Values estimated by a neural network for materials that may not exist (not first-principles results).

When VIr3/SiGe(110) is calculated with ML-r²SCAN, the γ_int is 0.27 J/m2.
We ran ML-r²SCAN on ScNi2Ga/6H-SiC(0001) and found that its γ_int is 1.16 J/m2.
When LaRh2 on AlGaAs2(110) is calculated with ML-r²SCAN, the γ_int is -0.07 J/m2.
When CrCo2Ga/CdS(0001) is calculated with ML-r²SCAN, the γ_int is 0.96 J/m2.